ML-r²SCAN+rVV10 gives BrO2V [C2/m] an estimated electronic band gap of 0.8 eV.

ML-r2SCAN gives amorphous Co40Fe37B23 (remark: a learned potential made the glass) a formation energy relative to the pure elements of 0.0 eV atom⁻¹.